These calculated values have been blurred a little, so none is exact.

The Em in the (0 0 1) plane (upper bound) for diffusion of interstitial Ta in rutile tin dioxide (q=+5) (remark: r2SCAN's barrier changed by -0.42 eV from the smaller supercell to the larger, so it may not be converged in the cell's size; The lowest form's or the saddle's largest moves, in the smaller cell and then in HSE06, add up to over 0.8 Å, so HSE06's value is less sure), according to approximate r2SCAN meta-GGA, is 1.50 eV.
Checked the approximate r²SCAN (VASP, relaxed, spin orbit: False) electron injection barrier shift for the Sb-doped a-Ti₀.₅₀(Si,Ge)0.50/Si₀.₅Ge₀.₅ contact stack (wide sample 8, dopant occupying Ge site 4 in the film, next to 1 Ti, 3 Ge and 1 Si) and got 0.0 eV.
The ε(2+/0) − Ev for the complex formed by B substituting for Si and a vacancy on the N sublattice in sinoite (disilicon dinitride oxide) (remark: B_Si–v_N(+2) can rearrange into a lower defect; B_Si–v_N can rearrange into a lower defect), according to approximate r2SCAN meta-GGA, is about 0.1 eV.
This section concerns La on Hf's site next to La on Hf's site in monoclinic HfO2 (P21/c) (remark: the host may rearrange around La_Hf–La_Hf(+1); a lower state of La_Hf–La_Hf(+1) may be missing; the host may rearrange around La_Hf–La_Hf(0)), whose ε(1+/0) − Ev in approximate HSE06 hybrid DFT is 0.24 eV.
The approximate r²SCAN with HSE06 band edges functional places the Schottky barrier to the conduction band for Os/β-Ga₂O₃(100) (remark: this method failed its lab check) at about -0.24 eV.
